Surrogate-model predictions

{"compound": "m-HfO₂", "system": "As–Ca defect pair (As_Hf–Ca_Hf)", "method": "surrogate DFT-HSE06", "binding energy (positive if they attract) (As_Hf(+1) + Ca_Hf(-2) → As_Hf–Ca_Hf(-1)) [eV]": 0.89}
{"compound": "4H-SiC", "system": "Cl–Sc defect pair (Cl_C–Sc_Si)", "method": "surrogate DFT-HSE06", "remark": "shallow levels aren't counted", "transition level above valence band (+1/0) [eV]": 2.6}